This document contains no calculations or measurements, only machine-learned estimates of what each named method would give. Some random noise has been added.

Method: ML-r2SCAN+rVV10; property: impurity-modified work of separation; structure: the TiN(001)/zinc blende-type SiC(110) boundary decorated with 2.8 atoms of S per square nanometre (remark: this method failed its lab check); value: 0.99 J/m².
Q: What is the ML-r2SCAN relaxed adhesion energy (work per area to split the interface, minimized over which surface keeps the impurity) for Al3Sc(111)/Sn-ended Zr2SnC(0001) (211 MAX structure) with 4.7 Si atoms per square nanometre between film and substrate (remark: not checked against measurements)? A: about 1.2 J/m².
In the case of an interface holding 6.6 Mn atoms per square nanometre between Na(110) and rock salt-type BaO(001) (remark: this method failed a lab check: a work of adhesion's change between two substrates), the interfacial work of separation from ML-r2SCAN+rVV10 is about 0.66 J/m².
The ML-r2SCAN value of the work of separation after relaxation for an overlayer of TiN(001) on HfO2(101) (tetragonal zirconia structure) with F at an areal density of 6.7 nm^-2 at the buried interface (remark: not checked against measurements) is 1.35 J/m2.
Based on ML-r2SCAN, the work of separation (relaxed, with the impurity staying on whichever surface gives the lower energy) for Rh(111) bonded to Si-ended La2SiO5(010) (X1 oxyorthosilicate structure) with C at 0.80 monolayer coverage in between (remark: not checked against measurements) is estimated at about 0.20 J/m².
With the ML-r2SCAN functional, the interfacial work of separation (both surfaces relaxed, impurity retained by the one that binds it more strongly) for TiAl(101) in contact with NiGe(111) (MnP structure) across an interface containing a sheet density of 9.8e14 P atoms per cm² (remark: not checked against measurements) works out to about 1.1 J/m².
Result for Ce(111)/ZrC(001) (rock salt structure) with 13.6 N atoms per square nanometre between film and substrate (remark: this method has passed no lab check, and failed one on pairs that react), ML-r2SCAN+rVV10 level, relaxed separation work: 1.4 J/m2.
For an overlayer of NiAl(110) on CoSi(001) (FeSi structure) with H impurities at 9.6e14 cm⁻² at the buried interface (remark: not checked against measurements), the work of separation after relaxation at the ML-r2SCAN level of theory is 1.3 J/m².
When the Pt(001)/Hf-ended SrHfO3(010) (orthorhombic perovskite structure) stack with Cl impurities at 9.0e14 cm⁻² between the layers (remark: not checked against measurements) is treated with ML-r2SCAN, the interfacial work of separation is about 0.4 J/m².
For Sb(0001) on RuB2(110) (ruthenium diboride structure) with Cl at 1.12 monolayer coverage between them (remark: this method has passed no lab check, and failed one on pairs that react), we find the ML-r2SCAN+rVV10 work of separation (relaxed, with the impurity staying on whichever surface gives the lower energy) to be 0.42 J/m2.
The impurity-modified work of separation obtained with ML-r2SCAN for W(110) on WC-ended ζ-Fe2N-type W2C(110) with Si at a dose of 1.1e15 cm^-2 between them (remark: not checked against measurements) is 3.1 J/m2.
If you need the impurity-modified work of separation for the Fe(110)-on-WO3(001) (monoclinic tungsten trioxide structure) interface carrying N at 1/4 monolayer coverage (remark: not checked against measurements), ML-r2SCAN gives 1.8 J/m2.
